ML-r2SCAN gives iridium nickel silicide (Ir3NiSi4) (space group No. 146) a volume dependence of the magnetic moment, ∂ln m/∂ln V of 1.97. ML-r2SCAN gives the Mn-Pd-Ni compound Mn2PdNi9 (space group No. 123) a volume dependence of the magnetic moment, ∂ln m/∂ln V of 0.62. ML-r2SCAN predicts that the Y-Ru-Ga compound Y6RuGa2 (space group No. 189) has a volume dependence of the magnetic moment, ∂ln m/∂ln V of 0.55. ML-r2SCAN+U gives barium magnesium molybdenum oxide (BaMgMo2O8) (space group No. 119) a volume dependence of the magnetic moment, ∂ln m/∂ln V of 0.14.